# Machine-learning estimates for known or invented materials

Task: estimate the ML-r²SCAN result for a-Al–Y (86 at.% Al and 14 at.% Y) (remark: a learned potential made the glass).
Answer: mean coordination 11

Task: estimate the ML-r²SCAN+rVV10 result for a-Bi–Te–Se (45 at.% Bi, 22 at.% Te and 33 at.% Se) (remark: a learned potential made the glass).
Answer: mean coordination 3

Q: What does ML-r²SCAN+rVV10 give for a-Po–In–Ge (82 at.% Po, 9 at.% In and 9 at.% Ge) (remark: a learned potential made the glass)?
A: The mean coordination is 3.

Q: What does ML-r²SCAN give for a-Fe–W–Si–B (62 at.% Fe, 13 at.% W, 7 at.% Si and 18 at.% B) (remark: a learned potential made the glass)?
A: The mean coordination is 12.

Q: What does ML-r²SCAN+rVV10 give for a-Si–P (26 at.% Si and 74 at.% P) (remark: a learned potential made the glass)?
A: The mean coordination is 3.

Q: What does ML-r²SCAN+rVV10 give for a-Ti–N–H (69 at.% Ti, 16 at.% N and 15 at.% H, ρ = 2.004 g/cm³) (remark: a learned potential made the glass; the potential biases the coordination)?
A: The mean coordination is 8.

Task: estimate the ML-r²SCAN result for a-Fe–Co–B (71 at.% Fe, 14 at.% Co and 15 at.% B) (remark: a learned potential made the glass).
Answer: mean coordination 12

Q: What does ML-r²SCAN give for a-Co–Fe–Ta–B (47 at.% Co, 24 at.% Fe, 8 at.% Ta and 21 at.% B) (remark: a learned potential made the glass)?
A: The mean coordination is 12.

Q: What does ML-r²SCAN+rVV10 give for amorphous Si46H30C16N8 at 2.464 g/cm³ (remark: a learned potential made the glass; the potential biases the coordination)?
A: The mean coordination is 4.

Task: estimate the ML-r²SCAN+rVV10 result for amorphous C66O29Zr5 at 2.128 g/cm³ (remark: a learned potential made the glass; the potential biases the coordination).
Answer: mean coordination 3

Q: What does ML-r²SCAN+rVV10 give for a-Ge–As–Te (4 at.% Ge, 13 at.% As and 83 at.% Te) (remark: a learned potential made the glass)?
A: The mean coordination is 2.

Q: What does ML-r²SCAN give for a-Co–Hf–Al (59 at.% Co, 22 at.% Hf and 19 at.% Al) (remark: a learned potential made the glass)?
A: The mean coordination is 12.

Task: estimate the ML-r²SCAN+rVV10 result for a-Ti–Ge (9 at.% Ti and 91 at.% Ge, ρ = 2.512 g/cm³) (remark: a learned potential made the glass; the potential biases the coordination).
Answer: mean coordination 4

Task: estimate the ML-r²SCAN+rVV10 result for a-Na–Al–Sb–S (43 at.% Na, 41 at.% Al, 5 at.% Sb and 11 at.% S) (remark: a learned potential made the glass).
Answer: mean coordination 9

Task: estimate the ML-r²SCAN+rVV10 result for a-Si–Te–S (3 at.% Si, 34 at.% Te and 63 at.% S) (remark: a learned potential made the glass).
Answer: mean coordination 2

Task: estimate the ML-r²SCAN+rVV10 result for amorphous Si88H12 at 1.474 g/cm³ (remark: a learned potential made the glass; the potential biases the coordination).
Answer: mean coordination 4

Task: estimate the ML-r²SCAN+rVV10 result for a-Te–S (14 at.% Te and 86 at.% S) (remark: a learned potential made the glass).
Answer: mean coordination 2

Task: estimate the ML-r²SCAN+rVV10 result for amorphous H52Ti41P7 at 1.324 g/cm³ (remark: a learned potential made the glass; the potential biases the coordination).
Answer: mean coordination 7

Q: What does ML-r²SCAN+rVV10 give for a-Ti–B–H (6 at.% Ti, 82 at.% B and 12 at.% H, ρ = 2.085 g/cm³) (remark: a learned potential made the glass; the potential biases the coordination)?
A: The mean coordination is 6.

Task: estimate the ML-r²SCAN result for a-Fe–Ti–Si (77 at.% Fe, 18 at.% Ti and 5 at.% Si) (remark: a learned potential made the glass).
Answer: mean coordination 13

Q: What does ML-r²SCAN+rVV10 give for a-Ge–Sb–Se–S (32 at.% Ge, 22 at.% Sb, 20 at.% Se and 26 at.% S) (remark: a learned potential made the glass)?
A: The mean coordination is 3.

Q: What does ML-r²SCAN+rVV10 give for a-B–Te–Se (4 at.% B, 81 at.% Te and 15 at.% Se) (remark: a learned potential made the glass)?
A: The mean coordination is 2.

Q: What does ML-r²SCAN give for amorphous Fe76B18P6 (remark: a learned potential made the glass)?
A: The mean coordination is 12.

Task: estimate the ML-r²SCAN+rVV10 result for amorphous As39In41Ag20 (remark: a learned potential made the glass).
Answer: mean coordination 6

Task: estimate the ML-r²SCAN result for a-Cu–Fe–P (44 at.% Cu, 41 at.% Fe and 15 at.% P) (remark: a learned potential made the glass).
Answer: mean coordination 12

Q: What does ML-r²SCAN+rVV10 give for amorphous Cu62H13Hf25 at 2.270 g/cm³ (remark: a learned potential made the glass; the potential biases the coordination)?
A: The mean coordination is 9.

Task: estimate the ML-r²SCAN+rVV10 result for a-Sb–Te–Se (18 at.% Sb, 35 at.% Te and 47 at.% Se) (remark: a learned potential made the glass).
Answer: mean coordination 2

Q: What does ML-r²SCAN+rVV10 give for a-La–Sb (46 at.% La and 54 at.% Sb) (remark: a learned potential made the glass)?
A: The mean coordination is 7.

Task: estimate the ML-r²SCAN+rVV10 result for a-In–Ge–Te–S (7 at.% In, 16 at.% Ge, 25 at.% Te and 52 at.% S) (remark: a learned potential made the glass).
Answer: mean coordination 3

Task: estimate the ML-r²SCAN result for a-Co–Mo–P–C (64 at.% Co, 23 at.% Mo, 9 at.% P and 4 at.% C) (remark: a learned potential made the glass).
Answer: mean coordination 12

Task: estimate the ML-r²SCAN+rVV10 result for a-Zr–Ge–Sb (43 at.% Zr, 14 at.% Ge and 43 at.% Sb) (remark: a learned potential made the glass).
Answer: mean coordination 8

Q: What does ML-r²SCAN+rVV10 give for amorphous Sn26Se74 (remark: a learned potential made the glass)?
A: The mean coordination is 3.